# Machine-learning estimates (not calculations)

When triclinic C10H10Cl2N2Se (P-1) is calculated with ML-r2SCAN+rVV10 shifted to the HSE06 gap, the predicted energy difference ΔE (absorption onset minus band gap) is 0.077 eV.
When monoclinic C13H9ClF5N (Pc) is calculated with ML-r2SCAN+rVV10 shifted to the HSE06 gap, the predicted energy difference ΔE (absorption onset minus band gap) is 0.053 eV.
We ran ML-r2SCAN+rVV10 shifted to the HSE06 gap on monoclinic PtOF2 (Pc) and found that its predicted energy difference ΔE (absorption onset minus band gap) is 0.167 eV.
We ran ML-r2SCAN shifted to the HSE06 gap on triclinic AcMoK2F8 (P-1) and found that its predicted energy difference ΔE (absorption onset minus band gap) is 1.721 eV.